Cu2CdFeSeS3 in Cm, (Cd_Cu + Cu_Cd) defect complex, charge: 0; ML-DFT (r2SCAN); energy to exchange two nearby atoms 0.16 eV
Y5Si3 on GaN(0001); ML-r²SCAN with HSE06 band edges (remark: this method failed a lab check); electron barrier 0.52 eV
YInPb in P-62m, neutral vacancy on the yttrium sublattice (V_Y), Y-rich growth conditions; ML-DFT (r2SCAN); formation energy 1.65 eV
C20H12Br2As2 in P-1; ML-r²SCAN+rVV10; predicted band gap 2.99 eV
In15BTe8Se32 in I-4; ML-HSEsol; formation energy -0.42 eV/atom
Sm4Si3Ni5 in P2_1; ML-DFT (r2SCAN); bulk modulus 106 GPa
junction between CaHfxSn1−xO3 (x = 0.75) and lead zirconate on SrZr0.5Hf0.5O3(001); an ML model of a dielectric-dependent hybrid with spin–orbit coupling (remark: this method failed a lab check); hole barrier from the first layer into the second -1.32 eV
CeNiAs2 in P4/nmm; ML-DFT (r2SCAN); plasma frequency 2.84 eV